Output of a DFT surrogate for materials that may not exist.

* Nb5Mn4Pd in P4/mmm: ML-r2SCAN meta-GGA cohesive energy 4.86 eV/atom
* Ca2Ir4MnZn in P4/mmm: ML-r2SCAN meta-GGA cohesive energy 4.90 eV/atom
* PtGeC in R-3m: ML-r2SCAN meta-GGA cohesive energy 5.68 eV/atom
* Ag2BeSiSe3S in Pc: ML-r2SCAN meta-GGA cohesive energy 3.62 eV/atom